| crystal | space group | case | functional | remark | result |
|---|---|---|---|---|---|
| MgAl2SnAs4 | I-4, tetragonal | - | ML-DFT-r2SCAN | - | electronic contribution to the dielectric constant from r2SCAN 9.3 |
| zinc silicon diphosphide | I-42d, tetragonal | P-on-Si antisite | ML-DFT-HSE06 | further charges may be stable | acceptor level (0/1−) above E_v 1.99 eV |
| Zr in the Ru matrix (T = 700 K) | - | - | ML-DFT-r2SCAN | - | GB segregation free energy -0.62 eV |
| Ba3Zr2O7 | I4/mmm | Ta on Zr's site | ML-DFT-HSE06 | further charges may be stable | donor level (1+/0) above E_v 4.43 eV |
| BaWO4 | P21/c | interstitial H, in the growth that favours it most | ML-r2SCAN with HSE06 band edges | further charges may be stable | formation energy (E_F = E_g/2) 0.17 eV |
| KMg4SnS4 | P21 | Ba on K's site, in the growth that favours it most | ML-r2SCAN with HSE06 band edges | further charges may be stable | formation energy (E_F = E_g/2) 0.15 eV |
| CaPtNpO6 | P-31c, trigonal | - | ML-DFT-r2SCAN | - | static dielectric constant ε_0 13.1 |
| Ag(111) on NaTaO3(001) (orthorhombic perovskite structure) | - | - | ML-r2SCAN+rVV10 with HSE06 band edges | - | Φ_Bn 0.27 eV |
| TiV2SiO9 | I4_1/a, tetragonal | - | ML-DFT-r2SCAN | - | E_f -2.74 eV/atom |
| Ga2AsSb(001) with a Sc5Si3 overlayer | - | - | ML-r2SCAN with HSE06 band edges | this method failed a lab check | Φ_Bn -0.04 eV |
| R-3m Ba2NF(10-14)/I4_1/amd ScVO4(100) interface | - | - | ML-r2SCAN+rVV10 with HSE06 band edges | - | valence-band edge of Ba2NF above that of ScVO4 3.30 eV |
| Al(001)/scheelite-structured CaMoO4(001) | - | - | ML-r2SCAN+rVV10 with HSE06 band edges | - | Φ_Bn 0.42 eV |
| Bi2Zr3O9 | P6_3/m, hexagonal | Pb replacing Bi | ML-r2SCAN with HSE06 band edges | further charges may be stable | acceptor level (0/1−) above E_v 1.02 eV |
| Ti2Fe2CoIrAl2 | P-4m2, tetragonal | - | ML-DFT-r2SCAN | - | effective mass of holes 0.45 m_0 |
| FO2 | P1, triclinic | - | ML-DFT-HSE06 | - | estimated E_gap 4.01 eV |
| Zn4PSe2I | I-42m, tetragonal | (001)-oriented surface, from the bulk band edges | ML-DFT-r2SCAN | - | ionization potential 5.70 eV |